Estimated by a model fitted to DFT

ML-estimated r2SCAN+rVV10 run on tetragonal Nb₃B₂ (110)/monoclinic CuAl (11-2) finished: work of interfacial separation = 3.97 J/m^2
ML-estimated r2SCAN+rVV10 run on hexagonal Co (10-10)/antifluorite Na₂O (111) (remark: this method failed a lab check: work of separation) finished: work of interfacial separation = 0.61 J/m^2
ML-estimated r2SCAN+rVV10 run on hexagonal TaSi₂ (0001)/InSe (0001) [P6₃/mmc] (remark: this method failed a lab check: work of separation) finished: work of interfacial separation = 0.68 J/m^2
ML-estimated r2SCAN+rVV10 run on Fm-3m Ir2P(111) on Pm-3m SrTiO3(100) (remark: this method failed a lab check: work of separation) finished: work of interfacial separation = 1.25 J/m^2